Estimated by a model fitted to DFT

| Formula | Symmetry | Case | Method | Result |
|---|---|---|---|---|
| periclase (magnesia) | - | H_i–Ca_Mg pair | estimated HSE06 | binding energy (positive means attraction) for Fermi level at the valence band maximum 0.07 eV |
| zinc-blende gallium(III) arsenide | F-43m, No. 216 | Na_i–C_As pair | ML-HSE06 | binding energy (positive means attraction) for C_As^- + Na_i^+ ⇌ (C_As-Na_i)^0 0.25 eV |
| bromellite (beryllia) | - | La_Be–Be_O pair | ML-HSE06 | binding energy (positive means attraction) for Be_O^3- + La_Be^- ⇌ (Be_O-La_Be)^4- 3 eV |
| zinc-blende SiGe | F-43m, No. 216 | Na_i–v_Si pair, ordered alloy structure | ML-HSE06 | binding energy (positive means attraction) for neutral pair from neutral constituents 1.49 eV |
| CuAu-type InGaAs2 | - | Si_Ga–F_As pair, ordered alloy structure | ML-HSE06 | binding energy (positive means attraction) for F_As^0 + Si_Ga^+ + 2 e⁻ ⇌ (F_As-Si_Ga)^- 0.76 eV |
| wurtzite gallium(III) nitride | P63mc, No. 186 | Be_i–Re_Ga pair | ML-estimated HSE06 | binding energy (positive means attraction) for Re_Ga^- + Be_i^2+ + e⁻ ⇌ (Re_Ga-Be_i)^0 1.98 eV |
| 2H-aluminum nitride | - | N_i–C_N pair | ML-predicted HSE06 | binding energy (positive means attraction) for C_N^- + N_i^3- ⇌ (C_N-N_i)^4- -1.2 eV |
| diamond-cubic Ge | Fd-3m | In on Ge's site next to interstitial K | ML-HSE06 | binding energy (positive means attraction) for Fermi level at the valence band maximum 0.43 eV |
| zinc-blende gallium(III) phosphide | - | N_P–Ag_Ga pair | surrogate HSE06 | binding energy (positive means attraction) for Ag_Ga^0 + N_P^0 ⇌ (Ag_Ga-N_P)^0 0.49 eV |
| hexagonal La2O3 | P-3m1 | Y on La's site next to interstitial Mn | estimated HSE06 | binding energy (positive means attraction) for neutral pair from neutral constituents 0.25 eV |
| 2H-WSe2 | P63/mmc | Cd on W's site next to interstitial F | ML-predicted HSE06 | binding energy (positive means attraction) for Cd_W^2- + F_i^- ⇌ (Cd_W-F_i)^3- -0.58 eV |
| HZO | Pc, No. 7 | v_Hf–Zn_Zr pair, ordered alloy structure | ML-estimated HSE06 | binding energy (positive means attraction) for neutral pair from neutral constituents 1.35 eV |
| β-gallia | C2/m, No. 12 | v_O–Se_O pair | surrogate HSE06 | binding energy (positive means attraction) for Se_O^2+ + v_O^2+ ⇌ (Se_O-v_O)^4+ -0.46 eV |
| β-silicon nitride | - | Ga_Si–B_Si pair | surrogate HSE06 | binding energy (positive means attraction) for Fermi level at the valence band maximum 0.66 eV |
| hexagonal boron nitride | - | Zr_B–Ca_B pair | surrogate HSE06 | binding energy (positive means attraction) for Ca_B^- + Zr_B^0 ⇌ (Ca_B-Zr_B)^- 0.96 eV |
| tetragonal SrTiO3 | I4/mcm | Be on Ti's site next to F on O's site | ML-HSE06 | binding energy (positive means attraction) for Fermi level at the host's own trapped hole's level 0.34 eV |
| ferroelectric orthorhombic hafnium dioxide | - | Lu_Hf–C_Hf pair | ML-predicted HSE06 | binding energy (positive means attraction) for C_Hf^2- + Lu_Hf^- ⇌ (C_Hf-Lu_Hf)^3- 0.05 eV |
| diamond cubic Si | Fd-3m | Nb on Si's site next to interstitial Li | ML-estimated HSE06 | binding energy (positive means attraction) for Nb_Si^0 + Li_i^+ ⇌ (Nb_Si-Li_i)^+ 0.21 eV |
| 4H-silicon carbide | - | Zn_Si–Al_Si pair | surrogate HSE06 | binding energy (positive means attraction) for neutral pair from neutral constituents 0.28 eV |
| bixbyite indium sesquioxide | Ia-3, No. 206 | Sn_In–Ca_In pair | ML-HSE06 | binding energy (positive means attraction) for Ca_In^0 + Sn_In^+ ⇌ (Ca_In-Sn_In)^+ 0.22 eV |
| zinc-blende InP | F-43m | Ga on P's site next to Si on In's site | ML-predicted HSE06 | binding energy (positive means attraction) for Ga_P^2- + Si_In^+ ⇌ (Ga_P-Si_In)^- 1 eV |
| low quartz (silicon dioxide) | - | Na_i–Na_i pair | ML-HSE06 | binding energy (positive means attraction) for Na_i^+ + Na_i^+ ⇌ (Na_i-Na_i)^2+ -1.08 eV |
| m-zirconium oxide | - | Cl_i–Ga_Zr pair | surrogate HSE06 | binding energy (positive means attraction) for Ga_Zr^0 + Cl_i^2+ ⇌ (Ga_Zr-Cl_i)^2+ 1.61 eV |
| alpha-Al2O3 | R-3c | Be on Al's site next to Ca on Al's site | ML-HSE06 | binding energy (positive means attraction) for neutral pair from neutral constituents 1.14 eV |
| calcium fluoride | Fm-3m, No. 225 | Cl_F–C_F pair | surrogate HSE06 | binding energy (positive means attraction) for C_F^2- + Cl_F^0 ⇌ (C_F-Cl_F)^2- 0.6 eV |
| cubic BAs | F-43m | interstitial H next to interstitial Ni | ML-predicted HSE06 | binding energy (positive means attraction) for neutral pair from neutral constituents 0.44 eV |
| 2H-MoS2 | P63/mmc | Te on S's site next to interstitial S | ML-predicted HSE06 | binding energy (positive means attraction) for neutral pair from neutral constituents 0 eV |
| rhombohedral lanthanum aluminum oxide | - | v_O–Mn_La pair | ML-estimated HSE06 | binding energy (positive means attraction) for Mn_La^2+ + v_O^2+ ⇌ (Mn_La-v_O)^4+ 0.08 eV |
| rutile GeO2 | P42/mnm | Cu on Ge's site next to a vacancy of Ge | ML-estimated HSE06 | binding energy (positive means attraction) for Fermi level at the valence band maximum 1.68 eV |
| bixbyite yttrium(III) oxide | - | Na_Y–F_O pair | ML-predicted HSE06 | binding energy (positive means attraction) for Fermi level at the conduction band minimum -0.15 eV |
| tungstenite (tungsten disulphide) | P63/mmc, No. 194 | P_W–Fe_W pair | ML-HSE06 | binding energy (positive means attraction) for neutral pair from neutral constituents 0.03 eV |
| IGZO | P2/m, No. 10 | F_i–Y_Zn pair, ordered alloy structure | ML-predicted HSE06 | binding energy (positive means attraction) for Y_Zn^+ + F_i^0 ⇌ (Y_Zn-F_i)^+ 0.56 eV |